- Li$_{4}$Cu$_{2}$SbP in No. 31, (010)-oriented surface, from the bulk band edges: ML-r2SCAN meta-GGA ionization energy 3.2 eV
- Zn$_{5}$Cd$_{2}$Hg$_{2}$Te$_{8}$S in No. 164, (01$\bar{1}$1)-oriented surface, from the bulk band edges: ML-HSE06 hybrid DFT ionization energy 5.6 eV
- InAl2P3 in Cc, (22-1) surface, from the bulk band edges: ML-HSE06 hybrid DFT ionization energy 6.0 eV
- Mn$_{2}$PtO$_{4}$ in No. 55, (110)-oriented surface, from the bulk band edges: ML-HSE06 hybrid DFT ionization energy 4.9 eV
- KCaVO$_{4}$ in No. 156, (0001)-oriented surface, from the bulk band edges: ML-r2SCAN meta-GGA ionization energy 5.5 eV
- yttrium chromite (YCrO$_{3}$) in No. 167, (11$\bar{2}$0)-oriented surface, from the bulk band edges: ML-HSE06 hybrid DFT ionization energy 6.5 eV
- C$_{7}$H$_{5}$Cl$_{2}$FN$_{2}$O$_{3}$ in No. 2, (100)-oriented surface, from the bulk band edges: ML-HSE06 hybrid DFT ionization energy 6.8 eV
- rubidium lead bromide (RbPbBr$_{3}$) in No. 62, (100)-oriented surface, from the bulk band edges: ML-r²SCAN+rVV10 ionization energy 6.6 eV
- K$_{4}$Hf$_{5}$O$_{12}$ in No. 164, (01$\bar{1}$1)-oriented surface, from the bulk band edges: ML-r2SCAN meta-GGA ionization energy 4.9 eV
- V2ZnGePO10 in P-1, (-213) surface, from the bulk band edges: ML-HSE06 hybrid DFT ionization energy 7.8 eV
- SInSe in No. 12, (11$\bar{2}$)-oriented surface, from the bulk band edges: ML-HSE06 hybrid DFT ionization energy 6.1 eV
- chromium pentafluoride (CrF$_{5}$) in No. 57, (010)-oriented surface, from the bulk band edges: ML-r²SCAN+U+rVV10 ionization energy 9.6 eV
- CaCO$_{3}$·H$_{2}$O in No. 144, (01$\bar{1}$1)-oriented surface, from the bulk band edges: ML-HSE06 hybrid DFT ionization energy 7.7 eV
- AgPtSbO$_{6}$ in No. 15, (112)-oriented surface, from the bulk band edges: ML-HSE06 hybrid DFT ionization energy 7.5 eV
- MnCr$_{2}$SnO$_{6}$ in No. 146, (0001)-oriented surface, from the bulk band edges: ML-r²SCAN+U ionization energy 4.9 eV
- CdHgTe2 in Pmc21, (010) surface, from the bulk band edges: ML-HSE06 hybrid DFT ionization energy 5.5 eV